ML estimates.

[ML-r2SCAN meta-GGA] GaF3 (110) (Pm-3m, cubic): IP = 10.15 eV